Q: What does ML-GGA-PBEsol give for YMg5Cu2 in Immm?
A: The room-temperature resistivity is 11.1 μΩ cm.

Q: What does ML-r²SCAN give for ZrAlV6GeB8 in P-3m1?
A: The room-temperature resistivity is 28.9 μΩ cm.

Q: What does ML-GGA-PBEsol give for Al10Tc7GeB2 in Cmcm?
A: The room-temperature resistivity is 68 μΩ cm.

Q: What does ML-r²SCAN give for YTa2Si2 in I4/mmm?
A: The room-temperature resistivity is 17.6 μΩ cm.

Q: What does ML-r²SCAN give for Th5As4Se in Immm?
A: The room-temperature resistivity is 18.9 μΩ cm.

Task: estimate the ML-GGA-PBEsol result for Zr3HfN4 in Pm-3m.
Answer: room-temperature resistivity 12.0 μΩ cm

Task: estimate the ML-GGA-PBEsol result for La10Tb2Eu3O15 in P-3m1.
Answer: room-temperature resistivity 55 μΩ cm

Task: estimate the ML-r²SCAN result for ScTi3Be4Ge4 in P-6m2.
Answer: room-temperature resistivity 20.4 μΩ cm